Rough figures, taken from calculations and perturbed at random

approximate r2SCAN run on titania (I4_1/amd), diffusion of interstitial arsenic, anatase, +5 charge state finished: energy barrier for three-dimensional migration = 1.68 eV
approximate r2SCAN run on silicon (Fd-3m), diffusion of interstitial ruthenium, diamond-cubic, neutral, unpaired electrons: 2 (remark: By the program's test, r2SCAN's top is a crossing of two electronic states, and not a smooth saddle) finished: energy barrier for three-dimensional migration = 1.33 eV
approximate r2SCAN run on ZnO (P63mc), Ca migration by the vacancy mechanism, wurtzite, on Zn's site, paired with a vacancy of Zn, charge -2 finished: migration energy for two-dimensional diffusion in the (0 0 1) plane = 1.29 eV
approximate r2SCAN run on gallium(III) nitride (P6_3mc), diffusion of interstitial molybdenum, wurtzite, +3 charge state, unpaired electrons: 3 (remark: If the spin changes on the way, to 1 unpaired electrons, the barrier in r2SCAN could be as low as 1.70 eV; If the spin changes on the way, to 1 unpaired electrons, the barrier in HSE06 could be as low as 1.93 eV) finished: migration energy for two-dimensional diffusion in the (0 0 1) plane = 2.11 eV